Estimated by a model fitted to DFT

1. wurtzite GaN, W substituting for Ga paired with substitutional In on the Ga site at nearest-neighbour distance: ML-estimated HSE06 (remark: shallow levels aren't counted) energy of the +2/+1 transition above the valence band top 1.89 eV
2. monoclinic HfO2 (P21/c), N interstitial and a single Sc atom replacing Hf side by side: estimated HSE06 (remark: shallow levels aren't counted) +2/+1 level relative to the VBM 1.41 eV